Rough figures, taken from calculations and perturbed at random

Compound	Space group	Case	Functional	Remark	Result
monoclinic HfO<sub>2</sub>	P2<sub>1</sub>/c	complex formed by C substituting for O and Si substituting for Hf	approximate HSE	-	(+2/+3) CTL above the VBM 2.77 eV
4H-SiC	-	complex formed by Cl substituting for C and P substituting for C	approximate HSE	Cl_C–P_C(+4) may not be converged	(+3/+4) CTL above the VBM 1.89 eV